Machine-learning estimates, not calculations

At the ML-predicted r2SCAN+rVV10 level, a film of Pm-3m YAg (110) on Pbca HfO2 (010) (remark: this method failed a lab check: work of separation) shows a work of separation (WoS) of 1.83 J/m2.
At the ML-predicted r2SCAN+rVV10 level, a film of Fd-3m SrPd2 (100) on F-43m GaAs (100) (remark: this method failed a lab check: work of separation) shows a work of separation (WoS) of 2.41 J/m2.